1. melt-quenched amorphous InGaAlZnOx (In:Ga:Al:Zn = 66:21:7:6): ML-r²SCAN+rVV10 (remark: a learned potential made the glass) formation energy -1.9 eV/atom
2. Cs₂LiWF₆ (space group C2/m), (1 0 0)-oriented surface, from the bulk band edges: ML-r²SCAN+U ionization potential 3.3 eV
3. Y2Pd(SeO3)4 (space group P21/c), (001) surface, from the bulk band edges: ML-hybrid DFT (HSE06) ionization potential 7.3 eV
4. Al₅C₃As (space group P6₃mc), Al diffusion via vacancies, ion charge: 3, path: the easiest: ML-r²SCAN on a learned potential's paths migration barrier 1.3 eV
5. CaNb₂Se₆ (space group C2/m), (0 1 0)-oriented surface, from the bulk band edges: ML-DFT (r2SCAN) ionization potential 5.4 eV
6. LiMoRuGa (space group F4̄3m): ML-DFT (r2SCAN) plasma frequency 1.5 eV
7. NaVO2Cl2 (space group P2/c), temperature: 300: ML-DFT (r2SCAN) mean lattice thermal conductivity with one isotope of each element at 300 K by the Boltzmann equation in r2SCAN 1.1 W/(m K)
8. NaAlBP₂O₈(OH) (space group P2₁/c): ML-DFT (r2SCAN) hole mass 8 m_e
9. Cs₂NiRh₃Mg₁₂ (space group C2/m): ML-hybrid DFT (HSE06) predicted band gap 0.0 eV
10. TaN(110)/ML SnO junction: ML-r²SCAN+rVV10 with HSE06 band edges (remark: this method failed a lab check) electron barrier 1.8 eV
11. La₂Te₂S (space group Cmc2₁): ML-r²SCAN+rVV10 shear modulus 22 GPa
12. Hf₀.₆Ta₀.₄O₁.₃₄As₀.₅₇ gate dielectric on Si: ML-r²SCAN with hybrid band edges (remark: a learned potential made the glass; this method failed a lab check) electron barrier 0.8 eV
13. Rb5Ge2O6 (space group C2/c), neutral O vacancy, O-rich: ML-DFT (r2SCAN) defect formation energy 3.3 eV
14. La₂OS₂ (space group C2/m): ML-r²SCAN+rVV10 shear modulus 32 GPa
15. FePb₄ (space group C2/m): ML-DFT (PBEsol) bulk modulus 47 GPa
16. Cu₃CdSbS₅ (space group P2₁/m): ML-DFT (r2SCAN) resistivity at 300 K 94 μΩ cm
17. junction between SiGe (53.125% Ge) and In₀.₁₂₅Al₀.₇₅Ga₀.₁₂₅P₀.₈₁₂₅Sb₀.₁₈₇₅, pseudomorphic on GaAs(001): ML-HSE06+SOC (remark: this method failed a lab check) electron barrier from the first layer into the second 0.1 eV
18. YCu₂Ga₅ (space group Immm): ML-DFT (r2SCAN) bulk modulus 93 GPa
19. VMoO5 (space group P1): ML-r²SCAN+U and HSE06 static permittivity 18
20. Hf₂TiRh (space group P4/mmm): ML-DFT (r2SCAN) plasma frequency 3.3 eV
21. Bi₂SbTe (space group R3̄m), (0001)-oriented surface: ML-DFT (r2SCAN) work function 4.3 eV
22. C₈H₁₀CuN₈O₆ (space group P1̄): ML-r²SCAN+rVV10 mean electron mass 26 electron masses
23. Sn2AsSe (space group R3m), (11-20) surface: ML-DFT (r2SCAN) surface energy 0.3 J/m²
24. YTaO₄(1̄11)–Fe(110) interface: ML-r²SCAN+rVV10 (remark: this method failed a lab check) work of separation 1.4 J/m²